Formula  Symmetry  System  Theory  Remark  Result
IrSn/Si(111) metal-semiconductor junction  -  -  ML-r²SCAN  -  interface energy -0.25 J/m²
W8Sb16O47S  P1  -  ML-r²SCAN, quasi-harmonic to first order  -  mean linear thermal expansion at 300 K by r2SCAN 9.1 10⁻⁶/K
Zr2ScTiGa2N2  P-42m  -  ML-r²SCAN  -  shear modulus 86 GPa
amorphous SiO2/HfO2 gate stack with 75% P–25% Be oxide dipole layer  -  -  ML-r²SCAN  a learned potential made the glass; this method failed a lab check; the HfO2 is largely crystalline  threshold shift -0.312 V
Cu(111) on CaMoO4(112) (scheelite structure)  -  -  ML-r²SCAN+rVV10 with HSE06 band edges  -  electron barrier 0.74 eV
amorphous Zr0.6Dy0.4O1.54N0.17/Si3Ge insulator-semiconductor interface  -  -  ML-r²SCAN with hybrid band edges  a learned potential made the glass; this method failed a lab check; 4f levels left out  electron barrier 1.49 eV
MgCd4Hg6S11  Pca2_1  interstitial hydrogen (H_i)  ML-HSE06  further charges may be stable  transition level above valence band (+1/0) 1.37 eV
AlMo3O6  P1  Al vacancy, in the growth that favours it most  ML-r²SCAN with HSE06 band edges  further charges may be stable  formation energy with Fermi level in mid gap 2.08 eV